Machine-learning estimates, not calculations

[estimated HSE] rhombohedral LiTaO3 in R3c, no. 161, migration of the gallium interstitial, charge state +3: migration barrier = 1.93 eV
[ML-estimated HSE] orthorhombic YF3 in Pnma, no. 62, migration of the palladium interstitial, charge state +2: migration barrier = 1.83 eV
[surrogate HSE] SrTiO3 in I4/mcm, W migration by the interstitial mechanism, tetragonal, charge +4: migration barrier = 2.79 eV
[estimated HSE] β-Si3N4 in P63/m, no. 176, migration of the manganese interstitial, charge state +1: migration barrier = 0.31 eV
[surrogate r²SCAN] GaSb in F-43m, C migration by the vacancy mechanism, zinc-blende, on Ga's site, paired with a vacancy of Ga, charge 0: migration barrier = 2.25 eV
[surrogate HSE] α-quartz SiO2 in P3221, no. 154, migration of the hydrogen interstitial, charge state +1: migration barrier = 0.42 eV
[ML-predicted r²SCAN] CdTe, migration of the sulfur interstitial, charge state 0: migration barrier = 0.59 eV
[estimated r²SCAN] GaN, gallium-vacancy-assisted migration of gallium-site tungsten, charge state -3: migration barrier = 2.53 eV
[ML-predicted r²SCAN] Au in Fm-3m, C migration by the vacancy mechanism, fcc, on Au's site, paired with a vacancy of Au: migration barrier = 0.32 eV
[ML-r²SCAN] InGaZnO4 in P2/m, Si migration by the interstitial mechanism, ordered crystalline, charge +2: migration barrier = 1.25 eV
[surrogate r²SCAN] HfO2 in Pca21, Si migration by the interstitial mechanism, polar orthorhombic, charge -2: migration barrier = 0.99 eV
[ML-estimated r²SCAN] bixbyite Y2O3 in Ia-3, no. 206, migration of the sodium interstitial, charge state +1: migration barrier = 1.41 eV
[ML-estimated r²SCAN] tetragonal ZrO2 in P42/nmc, no. 137, zirconium-vacancy-assisted migration of zirconium-site gallium, charge state -5: migration barrier = 2.59 eV
[ML-predicted r²SCAN] Sc2O3 in Ia-3, Pt migration by the interstitial mechanism, bixbyite, charge +1: migration barrier = 1.35 eV
[surrogate r²SCAN] ZnTe in F-43m, Si migration by the vacancy mechanism, zinc-blende, on Zn's site, paired with a vacancy of Zn, charge 0: migration barrier = 1.77 eV
[ML-estimated r²SCAN] ZnO, migration of the iron interstitial, charge state +3: migration barrier = 0.81 eV